Estimates for ideal, clean interfaces

cubic TiTc(110) grown on cubic Pd16S7(110) by estimated r2SCAN+rVV10 -> work of separation 4.06 J/m²